Machine-learning estimates, not calculations

monoclinic HfO₂ [P2₁/c], complex of a native O interstitial and an As-on-O substitution | ML-estimated HSE06 (remark: shallow levels aren't counted) | transition level (−/3−) above E_v: 3.45 eV
monoclinic ZrO2 [P21/c], Sr on Zr's site next to interstitial O | ML-estimated HSE06 (remark: shallow levels aren't counted) | donor level (+/0) above E_v: 0.82 eV
4H-SiC [P63mc], Al on Si's site next to Cl on C's site | ML-predicted HSE06 (remark: shallow levels aren't counted) | donor level (+/0) above E_v: 2.52 eV